crystal & symmetry & method & result \\
\hline
Na4Ru2C & Fd-3m & ML-r2SCAN, quasi-harmonic to first order & r²SCAN orientation-averaged coefficient of linear thermal expansion at 300 K 26 ppm/K \\
SrIrZn & Imma & ML-r2SCAN, quasi-harmonic to first order & r²SCAN orientation-averaged coefficient of linear thermal expansion at 300 K 13 ppm/K \\
LaCoTeO$_{6}$ & #182 & ML-r2SCAN, quasi-harmonic to first order & r²SCAN orientation-averaged coefficient of linear thermal expansion at 300 K 4 ppm/K \\
InY4As3 & Pnma & ML-r2SCAN, quasi-harmonic to first order & r²SCAN orientation-averaged coefficient of linear thermal expansion at 300 K 11 ppm/K \\
Y$_{4}$Cu$_{3}$As$_{6}$ & #12 & ML-r2SCAN, quasi-harmonic to first order & r²SCAN orientation-averaged coefficient of linear thermal expansion at 300 K 14 ppm/K \\
LiLa2 & Cmmm & ML-r2SCAN, quasi-harmonic to first order & r²SCAN orientation-averaged coefficient of linear thermal expansion at 300 K 18 ppm/K \\
Ba6Ag3Ge5 & I-42d & ML-r2SCAN, quasi-harmonic to first order & r²SCAN orientation-averaged coefficient of linear thermal expansion at 300 K 18 ppm/K \\
Na4MgWO6 & C2/m & ML-DFT (r2SCAN) & direction-averaged coefficient of linear thermal expansion (CLTE) at 300 K 18 ppm/K \\
Y$_{5}$C$_{3}$O$_{2}$ & #166 & ML-r2SCAN, quasi-harmonic to first order & r²SCAN orientation-averaged coefficient of linear thermal expansion at 300 K 9 ppm/K \\
Ba$_{6}$Cu$_{3}$Mo$_{4}$As$_{9}$ & #3 & ML-r2SCAN+rVV10 & direction-averaged coefficient of linear thermal expansion (CLTE) at 300 K 12 ppm/K \\
Hf$_{2}$Nb$_{13}$InFe$_{2}$Pd$_{2}$ & #139 & ML-r2SCAN, quasi-harmonic to first order & r²SCAN orientation-averaged coefficient of linear thermal expansion at 300 K 7 ppm/K \\
Zr$_{5}$Si$_{7}$ & #62 & ML-DFT (r2SCAN) & direction-averaged coefficient of linear thermal expansion (CLTE) at 300 K 8 ppm/K \\
CeY2Fe9 & R-3m & ML-r2SCAN, quasi-harmonic to first order & r²SCAN orientation-averaged coefficient of linear thermal expansion at 300 K 12 ppm/K \\
CaIr$_{3}$ & #225 & ML-DFT (r2SCAN) & direction-averaged coefficient of linear thermal expansion (CLTE) at 300 K 12 ppm/K \\
ZrSi$_{3}$C$_{2}$N$_{8}$ & #136 & ML-DFT (r2SCAN) & direction-averaged coefficient of linear thermal expansion (CLTE) at 300 K 2 ppm/K \\
RuO & #198 & ML-r2SCAN, quasi-harmonic to first order & r²SCAN orientation-averaged coefficient of linear thermal expansion at 300 K 4 ppm/K \\